Surrogate-model predictions

Calculations on Ga_i migration in rutile GeO2 (q=+3) with ML-predicted DFT (r2SCAN) yield a migration barrier of 0.22 eV.
Calculations on Ge on Al's site next to S on O's site in alpha-Al2O3 (space group R-3c) with ML-estimated hybrid DFT (HSE06) yield a binding energy (positive if they attract) (between neutral defects) of 0.73 eV.
With ML-predicted hybrid DFT (HSE06), we obtain for the fluorine–gallium complex (FO–GaO) in hexagonal La2O3 a binding energy (positive if they attract) (F_O(-1) + Ga_O(-3) → F_O–Ga_O(-4)) of 0.75 eV.
Calculations on the molybdenum–potassium complex (Mo_Ge–K_i) in Ge with ML-hybrid DFT (HSE06) yield a binding energy (positive if they attract) (between neutral defects) of 0.32 eV.
Calculations on the beryllium–phosphorus complex (BeB–PN) in cubic BN with ML-predicted hybrid DFT (HSE06) yield a binding energy (positive if they attract) (Be_B(-1) + P_N(0) → Be_B–P_N(-1)) of -0.58 eV.
With ML-predicted hybrid DFT (HSE06), we obtain for the boron–lanthanum complex (BHf–LaHf) in hafnon (HfSiO4) a binding energy (positive if they attract) (B_Hf(-3) + La_Hf(-1) → B_Hf–La_Hf(-4)) of -0.49 eV.
Calculations on the silver–gallium complex (AgSi–GaSi) in Si with estimated hybrid DFT (HSE06) (remark: shallow levels aren't counted) yield a transition level above valence band (0/-1) of 0.66 eV.
Calculations on Mn on Si's site next to Na on Si's site in Si2N2O (space group Cmc21) with ML-predicted hybrid DFT (HSE06) yield a binding energy (positive if they attract) (Mn_Si(+1) + Na_Si(+1) → Mn_Si–Na_Si(+2)) of 0.28 eV.
Calculations on the oxygen–vacancy complex (OAs–VB) in cubic BAs with ML-estimated hybrid DFT (HSE06) (remark: shallow levels aren't counted) yield a transition level below conduction band (-1/-2) of 0.76 eV.
With estimated DFT (r2SCAN), we obtain for P_i migration in wurtzite BeO (q=+5) a migration barrier of 3.25 eV.
Calculations on Nb on Hf's site next to P on O's site in monoclinic HfO2 (space group P21/c) with ML-predicted hybrid DFT (HSE06) (remark: shallow levels aren't counted) yield a transition level below conduction band (-1/-2) of 0.92 eV.
With ML-predicted hybrid DFT (HSE06), we obtain for the cobalt–iron complex (Co_i–Fe_i) in beta-Ga2O3 (remark: shallow levels aren't counted) a transition level above valence band (+3/+2) of 2.2 eV.
Calculations on the arsenic–hafnium complex (AsO–HfSi) in low quartz (SiO2) with ML-hybrid DFT (HSE06) yield a binding energy (positive if they attract) (between neutral defects) of 0.4 eV.
With surrogate hybrid DFT (HSE06), we obtain for the iron–nitrogen complex (FeZn–NS) in zinc blende ZnS (space group F-43m, cubic) (remark: shallow levels aren't counted) a transition level below conduction band (0/-1) of 2.07 eV.
With estimated DFT (r2SCAN), we obtain for interstitial vanadium diffusion in ordered crystalline ZnGaInO4 (q=+4) a migration barrier of 1.47 eV.
Calculations on diffusion of carbon-site vanadium via carbon vacancies in 3C-SiC (q=+1) with ML-hybrid DFT (HSE06) yield a migration barrier of 5.76 eV.
Calculations on the germanium–phosphorus complex (GeMo–PS) in 2H-MoS2 with estimated hybrid DFT (HSE06) (remark: shallow levels aren't counted) yield a transition level above valence band (-1/-2) of 0.86 eV.
Calculations on the carbon–chromium complex (C_Te–Cr_i) in CdTe with ML-predicted hybrid DFT (HSE06) yield a binding energy (positive if they attract) (Fermi level at the valence band's top) of 0.89 eV.
Calculations on diffusion of arsenic-site nitrogen via arsenic vacancies in AlAs (q=-1) with ML-predicted DFT (r2SCAN) yield a migration barrier of 2.56 eV.
Calculations on the zirconium–hydrogen complex (Zr_In–H_i) in InP with ML-predicted hybrid DFT (HSE06) (remark: shallow levels aren't counted) yield a transition level above valence band (+2/0) of 0.81 eV.
Calculations on the bromine–chlorine complex (BrO–ClO) in MgO with estimated hybrid DFT (HSE06) yield a binding energy (positive if they attract) (Br_O(+1) + Cl_O(+1) → Br_O–Cl_O(+2)) of -0.15 eV.
Calculations on N_i migration in rhombohedral AlLaO3 (q=-3) with ML-estimated DFT (r2SCAN) yield a migration barrier of 1.75 eV.
Calculations on Cd on Ga's site next to Cu on Ga's site in wurtzite GaN (space group P63mc) with surrogate hybrid DFT (HSE06) (remark: shallow levels aren't counted) yield a transition level above valence band (-1/-2) of 1.17 eV.
With ML-estimated DFT (r2SCAN), we obtain for Sb migration by the interstitial mechanism in Y3Al5O12 (space group Ia-3d) (garnet, charge -1) a migration barrier of 0.74 eV.